{"formula": "H-Zr-C-Cu glass (28 at.% Zr, 25 at.% C and 9 at.% Cu, balance H, 2.296 g/cc)", "xc": "ML-r2SCAN+rVV10", "remark": "a learned potential made the glass", "elastic modulus (E) [GPa]": 161}
{"formula": "amorphous Si51Mo43Ca6 oxynitride with 58% N", "xc": "ML-r2SCAN+rVV10", "remark": "a learned potential made the glass", "elastic modulus (E) [GPa]": 138}
{"formula": "amorphous Hf57Ca28Ti15 oxide", "xc": "ML-r2SCAN+rVV10", "remark": "a learned potential made the glass", "elastic modulus (E) [GPa]": 117}
{"formula": "titanium tellurium magnesium oxide glass (Ti0.57Te0.27Mg0.16O1.84)", "xc": "ML-r2SCAN+rVV10", "remark": "a learned potential made the glass", "elastic modulus (E) [GPa]": 87}
{"formula": "amorphous La44Ti22Hf27W7", "xc": "ML-r²SCAN", "remark": "a learned potential made the glass; the modulus is about 15% above a fully relaxed glass's", "elastic modulus (E) [GPa]": 41}
{"formula": "amorphous Ti51Ta49 oxynitride with 50% N", "xc": "ML-r2SCAN+rVV10", "remark": "a learned potential made the glass", "elastic modulus (E) [GPa]": 147}
{"formula": "amorphous Hf37Se37Ta26 oxide", "xc": "ML-r2SCAN+rVV10", "remark": "a learned potential made the glass", "elastic modulus (E) [GPa]": 76}
{"formula": "amorphous Zr43Y39La13Mn5 oxide", "xc": "ML-r2SCAN+rVV10", "remark": "a learned potential made the glass", "elastic modulus (E) [GPa]": 117}
{"formula": "Si32.6La3.6O50.4N13.4 glass", "xc": "ML-r2SCAN+rVV10", "remark": "a learned potential made the glass", "elastic modulus (E) [GPa]": 94}
{"formula": "Hf18.3Zr10.1Al7.6O55.7N8.3 glass", "xc": "ML-r2SCAN+rVV10", "remark": "a learned potential made the glass", "elastic modulus (E) [GPa]": 153}
{"formula": "Hf-Ti-La-O glass (cation ratio Hf:Ti:La = 85:9:6)", "xc": "ML-r2SCAN+rVV10", "remark": "a learned potential made the glass", "elastic modulus (E) [GPa]": 142}
{"formula": "silicon lanthanum strontium oxide glass (Si0.61La0.25Sr0.14O1.735)", "xc": "ML-r2SCAN+rVV10", "remark": "a learned potential made the glass", "elastic modulus (E) [GPa]": 70}
{"formula": "amorphous Fe55Zn17Ti28", "xc": "ML-r²SCAN", "remark": "a learned potential made the glass; the modulus is about 15% above a fully relaxed glass's", "elastic modulus (E) [GPa]": 114}
{"formula": "amorphous Si72C9P9B10 at 2.284 g/cm³", "xc": "ML-r2SCAN+rVV10", "remark": "a learned potential made the glass", "elastic modulus (E) [GPa]": 121}
{"formula": "W-N glass (13 at.% N, balance W, 2.382 g/cc)", "xc": "ML-r2SCAN+rVV10", "remark": "a learned potential made the glass", "elastic modulus (E) [GPa]": 277}
{"formula": "Se-Ga-Ge glass (11 at.% Ga and 10 at.% Ge, balance Se)", "xc": "ML-r2SCAN+rVV10", "remark": "a learned potential made the glass", "elastic modulus (E) [GPa]": 16}
{"formula": "amorphous Ge34Sb47Se9Te10", "xc": "ML-r2SCAN+rVV10", "remark": "a learned potential made the glass", "elastic modulus (E) [GPa]": 37}
{"formula": "amorphous Ge80Se18W2 oxide", "xc": "ML-r2SCAN+rVV10", "remark": "a learned potential made the glass", "elastic modulus (E) [GPa]": 42}
{"formula": "H-Si-Ga-N glass (24 at.% Si, 16 at.% Ga and 3 at.% N, balance H, 2.214 g/cc)", "xc": "ML-r2SCAN+rVV10", "remark": "a learned potential made the glass", "elastic modulus (E) [GPa]": 91}
{"formula": "amorphous S50Sn28In22 oxide", "xc": "ML-r2SCAN+rVV10", "remark": "a learned potential made the glass", "elastic modulus (E) [GPa]": 62}
{"formula": "amorphous Sr35Si18S47", "xc": "ML-r2SCAN+rVV10", "remark": "a learned potential made the glass", "elastic modulus (E) [GPa]": 35}
{"formula": "hafnium niobium zirconium aluminum oxide glass (Hf0.44Nb0.36Zr0.16Al0.04O2.16)", "xc": "ML-r2SCAN+rVV10", "remark": "a learned potential made the glass", "elastic modulus (E) [GPa]": 117}
{"formula": "amorphous Si88B9Ca3 oxide", "xc": "ML-r2SCAN+rVV10", "remark": "a learned potential made the glass", "elastic modulus (E) [GPa]": 62}
{"formula": "Se-Ga-La glass (38 at.% Ga and 12 at.% La, balance Se)", "xc": "ML-r2SCAN+rVV10", "remark": "a learned potential made the glass", "elastic modulus (E) [GPa]": 45}